ML estimates (not simulated directly)

ML-r2SCAN run on Ca2CoGa4Si2 (I4/mmm) finished: elastic constant (C66) = 46.3 GPa
ML-r2SCAN+rVV10 run on TiO2 (100) [P4_2/mnm]/BeO (10-10) stack finished: interface dipole = 0.09 eV